Estimates, from a fitted model

ML-estimated heat of formation [eV/atom]
GdFeS3 -1.45
thulium tribromide (TmBr3) -2.16
BaSiH6 -0.26
cobalt dinitride (CoN2) 0.24
PBrF6 (P21) -2.10
CaGeO2 -2.36
Rb7Hg3Te2Br21 -1.16
C2O3 -0.96
Cs2ZrAu3Cl15 -1.17
Sc5Ge3 -0.96
Cs2Cr2O7 -1.97
yttrium monocarbide (YC) -0.56
NdCrSe3O9 -1.76
Y0.97Sc0.03H1.9 -0.78
Ge2In2Te5 -0.27
EuErO3 (Pnma, no. 62) -3.74
Sr7Y4CrO16 -3.31
dysprosium sesquiselenide (Dy2Se3) -2.10
RhC4Cl7 -0.29
RbSe -1.09
Gd0.97Lu0.03CoO2.968 -2.61
K6Hf2S7 -1.65
As4O7 -1.37
ZrRu2O6 (C2/m, no. 12) -1.95
YbBr (Fm-3m, no. 225) -1.82
Gd2Al2Si2WO13 -3.24
indium trichloride (InCl3) -1.40
FeAg (Fm-3m, no. 225) 0.25
VCo2Ge (Fm-3m, no. 225) -0.32
K2Sr2As2PF13 -3.01
Ne2Pd3Pb3 -0.29
TbOF -4.21